Output of a DFT surrogate for possibly hypothetical materials (not first-principles results).

compound  space group  case  functional  remark  result
SiTi2S  Cmcm  (113) face  ML-r²SCAN  -  work function 3.9 eV
Au(111)/TiB(210)  -  -  ML-r2SCAN+rVV10  this method failed a lab check  W_sep 3.1 J m⁻²
SrCaMn2Ge2  P4/mmm  -  ML-r²SCAN  without LO-TO splitting  top zone-centre optical mode 241 cm-1
interface of In0.5625Al0.1875Ga0.25As0.8125P0.1875 with GaAsSb (Sb fraction 0.9375) grown on In0.8125Ga0.1875P(001)  -  -  ML-HSE06 with spin–orbit coupling  this method failed a lab check  band offset CBM(GaAs0.0625Sb0.9375) − CBM(In0.5625Al0.1875Ga0.25As0.8125P0.1875) 0.5 eV
amorphous Si51Ge49 oxynitride with 15% N  -  -  ML-r2SCAN+rVV10  a learned potential made the glass  formation energy per atom (E_form) -2.1 eV/atom
Nb2V3Mo2  R-3m  (0001) face  ML-r²SCAN  -  γ_surf 2.8 J m⁻²
Mn4Bi6O12Te  I-43m  (211) face  ML-r2SCAN+U  -  γ_surf 0.5 J m⁻²
NiCu8Sn3  Cmcm  -  ML-r²SCAN  -  estimated bandgap 0.0 eV